Na₃BP₂ (#14), substitutional C on the P site (C_P) by ML-r²SCAN with HSE06 band edges (remark: further charges may be stable) → acceptor level (0/−) above Ev 1.0 eV
orthorhombic CaNb₂O₄ (010) grown on hexagonal BN (0001) by ML-r²SCAN+rVV10 with HSE06 band edges → valence band step from BN to CaNb₂O₄ 4.7 eV
Ge6B9H22N2 (Fdd2) by ML-r²SCAN+rVV10 → CBM effective mass 2.2 mₑ
Ge₂SiO₆ (#62) by ML-r²SCAN → CBM effective mass 0.4 mₑ